Learned estimates of DFT results for possibly hypothetical materials (not first-principles results)

When the (041) surface plane of Nb2O5 (niobia) (Pbam) (from the bulk band edges) is calculated with ML-DFT (r2SCAN), the ionisation energy is 7.46 eV. When C12H8CuO4S2 (C2/c) is calculated with ML-r²SCAN+rVV10, the estimated band-gap energy is 1.36 eV. We ran ML-r²SCAN+rVV10 on the Ta (110)/MgWO4 (010) interface (remark: this method failed a lab check) and found that its work of interfacial separation per unit area is 1.58 J m⁻². We ran ML-r²SCAN+rVV10 on the δ-NbN (100)/cubic LaAlO3 (100) interface (remark: this method failed a lab check) and found that its interface separation energy is 1.80 J m⁻².